Estimates, from a fitted model

# ML-estimated fundamental gap [electronvolts]; ML-estimated bulk modulus [gigapascals]; ML-estimated heat conductivity [W/(m K)]; ML-estimated atomic volume [Å³]; ML-estimated tensile modulus [gigapascals]
SiTe2S6 = 1.98 16 1.49 26 24.5
Ge0.59Sn0.41Se = 0.96 36 0.90 25 41.6
Na0.9Tl0.1LaGa4Se8 = 2.50 38 0.68 26 49.2
Bi2Te1.15Se1.85 (R-3m) = 0.24 42 1.05 30 51
Eu2GeO4 = 2.32 90 3.02 15.6 105
MgCsAs = 1.28 23 2.30 31 38.8
Na6Be3Si3As8 = 1.65 38 2.90 21 52
NdRbSi2Se4S2 = 2.54 23 0.77 27 32.0
LaGaTeO6 (No. 149) = 4.58 140 5.3 13.2 161
NbYMg2O6 (No. 14) = 4.16 150 3.11 11.4 213
LaPS4 = 3.56 44 1.62 24 48.8
Sn3Al2Er6Gd6O27 = 4.91 160 1.74 13.4 182
Co4Zn2Eu2O9 = 1.92 140 4.37 11.5 135
AlScBa2Te5 = 1.33 32 0.68 34 44.3
ZnMg2SrSi3O10 = 6.48 100 2.26 12.3 126
Cu2Sc3AsS5 = 1.29 78 1.92 18.4 101
Cr2BaK2O8 = 2.70 42 1.81 15.7 49.3
LiSmO2 = 5.35 110 2.80 13.0 136
Ag4.18Ga0.82TeO6 = 1.69 100 1.12 13.6 76
Mn3B6.6As0.4ClO13 = 4.97 170 6.6 9.7 194
B0.8Al0.2N = 6.01 270 36.9 7.7 492
Se0.1S0.9 (Cmce) = 2.34 10 1.89 26 16.3
Cu0.97Fe0.03O = 1.49 130 5.8 10.5 94
SrBaZnN2 (P-3m1) = 1.57 61 1.92 20 77
W2Li2Nd2Cs2O11 = 3.90 80 1.27 14.5 104
Ge0.92Si0.08Te = 0.69 36 1.40 27 52
KC10ClF14 = 5.13 9 1.33 13.4 10.4
YbLiS2 = 2.70 61 2.70 19.6 84
Tl3Pr3P3.76As0.24S16 = 2.65 31 0.76 25 40.3
Ag2SnFeSe4 = 1.02 48 0.72 26 40.2
Na2P1.5Ta0.5PbO7 = 4.11 56 1.15 13.5 75
Hf0.1Si0.9O2 = 7.70 67 4.31 13.3 113